Estimates, from a fitted model

Each compound, then its ML-estimated atomic volume [Å³ per atom]
LiMnC₃N₃O = 14.80
Tl₆Fe₃Si₄S₁₄ = 23.8
Co₂NNbO₆ = 11.45
ErSn₂Ru₂ = 19.87
LiBC3O8 = 10.86
HgB₄S₇ = 17.58
P4̄2₁m Ca₂Zn₀.₉₄Mg₀.₀₆Ge₂S₆O = 21.7
Fm-3m ScO2 = 10.21
NiCs₈Br₂O₄ = 33.9
GdV₂IO₉ = 14.19
GdCo₃ = 14.98
YbNiSi = 16.63
BaBr₇FeMn = 30.2
K₃MnCrO₈ = 15.69
manganese(III) chloride = 23.1
GaSe₄N₄Cl₃ = 24.3
Sn₂Te₃MoO₁₃ = 14.10
Fm-3c Ga13Ce = 18.83
Si₂AlMo₃ = 14.17
Ca₂SrMn₃O₆ = 13.07
MnSiCl₃O₅F₅ = 15.98
Zn3Fe2Se6S18 = 23.5
Nd₅Ti₂P₄Pt₂O₃₂ = 14.51
AgHgBiSCl4 = 25.2
Sr₀.₇Ag₀.₀₀₉K₀.₁₄₁La₀.₁₅TiO₃ = 12.20
Mo4O10.17F1.83 = 13.40
Rb₂MoS₃O = 28.0
Sc3Rh2Si3 = 16.47
SrSIrO6 = 13.14
CuH₃C₅OCoCl = 13.47
La₃SiCl₃ = 29.2
I4₁/acd Na₂SiTeO₆ = 11.55